These calculated values have been blurred a little, so none is exact.

Approximate DFT (r2SCAN) puts the valence band offset (Al0.25Ga0.75As less GaAs) for the interface of Al0.25Ga0.75As on GaAs(001) at -0.2 eV.
Note that the approximate r2SCAN (VASP, unrelaxed, cells: 2) shift of the electron barrier for B substituting for Si in plane 2 (site 5, 4 Si neighbors) at the a-Ti0.50Si0.50/Si interface, wide sample 6 is 0.13 eV.
Modelling Pb (100)/CsHgF3 (100) (remark: this method failed a lab check: a barrier's change between two metals on one substrate) with approximate r2SCAN+rVV10 with HSE06 band edges, one finds that the electron barrier is -0.09 eV.
For a system consisting of LaPt2 on GaAs(110) (remark: this method failed its lab check), the approximate r2SCAN with HSE06 band edges hole barrier is about 1.12 eV.
